Output of a DFT surrogate.

* Sn3Fr2Ge2As6 (P-1): ML-r2SCAN+rVV10 average electron effective mass 0.37 m₀
* CaZrO4 (I41/amd): ML-r2SCAN average electron effective mass 1.16 m₀
* Te2Pt4Se3S3 (P1): ML-r2SCAN+rVV10 average electron effective mass 0.43 m₀
* TlAgGa2Cl8 (R-3): ML-r2SCAN+rVV10 average electron effective mass 0.58 m₀
* CsPa3O8 (R-3m): ML-r2SCAN average electron effective mass 8.5 m₀
* Ag4V2Tl2MnF18 (I4_122): ML-r2SCAN+U average electron effective mass 23.5 m₀
* MgAl2(SeO4)2(OH)2·8H2O (P-1): ML-r2SCAN average electron effective mass 0.62 m₀
* Sn3VO5 (Pmmn): ML-r2SCAN average electron effective mass 1.02 m₀